{"compound": "1L-SnSe in contact with Ta(110)", "method": "ML-r2SCAN+rVV10 with HSE06 band edges", "remark": "this method failed a lab check", "electron barrier height [eV]": 0.81}